- V3MoN5 [Cm]: ML-r2SCAN states at Fermi level 0.25 per eV per atom